Estimated by a model fitted to DFT

P-6m2 WC(11-20) on I-42m Ag2ZnSnS4(103) by surrogate r2SCAN+rVV10 (remark: this method failed a lab check: work of separation) => work of separation 2.9 J/m²
hexagonal MnBi(10-10) on an orthorhombic LaYO3(001) substrate by surrogate r2SCAN+rVV10 (remark: this method failed a lab check: work of separation) => work of separation 1.3 J/m²
hexagonal LaGa2(0001) on an orthorhombic Cu3Sn(021) substrate by surrogate r2SCAN+rVV10 => work of separation 2.4 J/m²
face-centered cubic Ac(110) on a rhombohedral KYS2(10-14) substrate by surrogate r2SCAN+rVV10 (remark: this method failed a lab check: work of separation) => work of separation 0.8 J/m²